Estimated by a model fitted to DFT

We ran estimated HSE06 on the 1NN complex of one Cl atom in an interstitial position with the Ca-on-Al substitution in wurtzite AlN (remark: shallow levels aren't counted) and found that its +2/+1 charge-state transition energy above the VBM is 0.1 eV.
When the nearest-neighbour configuration of Ta at a site normally held by Zr and the W_Zr substitutional defect in monoclinic ZrO2 is calculated with ML-estimated HSE06 (remark: shallow levels aren't counted), the thermodynamic 0/-1 level above the valence band is 4.77 eV.
When substitutional Hf on the Ti sublattice paired with a V_Sr vacancy in antiferrodistortive SrTiO3 is calculated with ML-estimated HSE06 (remark: shallow levels aren't counted), the position of the 0/-2 level above the VBM is 0.65 eV.
We ran ML-estimated HSE06 on As on N's site next to Sb on B's site in bulk hexagonal BN (remark: shallow levels aren't counted) and found that its -1/-2 level relative to the VBM is 5.16 eV.
When substitutional B on the Si site and the Cu-on-Si substitution on neighbouring sites in α-quartz SiO2 is calculated with estimated HSE06 (remark: shallow levels aren't counted), the transition level above valence band (+1/0) is 0.17 eV.
When a nearest-neighbor pair of a manganese interstitial and yttrium on the hafnium site in monoclinic HfO2 is calculated with surrogate HSE06 (remark: shallow levels aren't counted), the ε(-1/-2) − E_V is 4.66 eV.
We ran estimated HSE06 on the Na_Zn substitutional defect next to the Y_In substitutional defect in crystalline InGaZnO4, with Ga and Zn ordered in rows (remark: shallow levels aren't counted) and found that its transition level above valence band (+1/0) is 0.19 eV.
When the nearest-neighbour pair of the Nb-on-Al substitution and one Te atom in place of a host O atom in α-Al2O3 is calculated with ML-predicted HSE06 (remark: shallow levels aren't counted), the +4/+2 level, VBM-referenced is 1.11 eV.
We ran estimated HSE06 on a complex of Mo in place of one In atom and an extra, interstitial Cl atom in bixbyite In2O3 (Ia-3) (remark: shallow levels aren't counted) and found that its energy of the +2/+1 transition above the valence band top is 2.48 eV.
We ran ML-HSE06 on Br replacing an O atom next to a Na atom occupying a Zn site in wurtzite ZnO (remark: shallow levels aren't counted) and found that its ε(+1/0) − E_V is 0.12 eV.
We ran ML-HSE06 on Li at an interstitial site as a nearest neighbour of an interstitial F atom in diamond cubic Si (Fd-3m) (remark: shallow levels aren't counted) and found that its ε(+2/0) referenced to the valence band edge is 0.29 eV.
We ran surrogate HSE06 on B substituting for C and the Br_C substitutional defect on neighbouring sites in diamond (C) (remark: shallow levels aren't counted) and found that its ε(+2/+1) referenced to the valence band edge is 1.9 eV.